Compound & Symmetry & Functional & Phonon-limited resistivity at 300 K [μΩ cm] \\
\hline
NaRh5P3 & Cmcm & ML-PBEsol + SOC & 91 \\
titanium diantimonide & I4/mcm, #140 & ML-r2SCAN & 50 \\
YSc4Zr & Amm2 & ML-r2SCAN & 113 \\
Ir2SrAs2 & I4/mmm, #139 & ML-r2SCAN & 59 \\
SrSbSn3 & I4mm, #107 & ML-r2SCAN & 36 \\
Ga3ScZr12C9N5 & Cmmm, #65 & ML-r2SCAN & 30 \\
Cu2Zn3Mg4Ca & P-3m1, #164 & ML-r2SCAN & 11 \\
Er7Ga14BPd7Pt5 & Pm, #6 & ML-PBEsol & 47 \\
La18Ga3Fe6Ge4 & Amm2 & ML-r2SCAN & 329 \\
HgLaCa3Te2 & I4/mmm, #139 & ML-r2SCAN & 73 \\
Au5P7 & I4mm, #107 & ML-r2SCAN & 44 \\
Ba4FeGe3As3Rh & Amm2 & ML-r2SCAN & 117 \\
IrV2B & Cmcm, #63 & ML-PBEsol & 29 \\
Ru5Ta4Hf & Immm, #71 & ML-r2SCAN & 49 \\
In3La2SrSi3 & P-62m, #189 & ML-r2SCAN & 81 \\
Zr4BN2 & C2/m, #12 & ML-r2SCAN & 49 \\
Hf2Ni & C2/m & ML-r2SCAN & 82 \\
La3CuN & P42/mnm & ML-PBEsol + SOC & 113 \\
RhIr6Li2H9 & P-31m, #162 & ML-r2SCAN & 13 \\
BeScB4 & P6/mmm, #191 & ML-r2SCAN & 8 \\
Ni5Zn3La3Te2 & Cm, #8 & ML-PBEsol & 95 \\
Hf3NbZn2 & P4/mmm & ML-r2SCAN & 45 \\
Nb2SiSe2S2 & Cm, #8 & ML-PBEsol & 67 \\
AlZn5Cu6 & Cmmm, #65 & ML-r2SCAN & 5 \\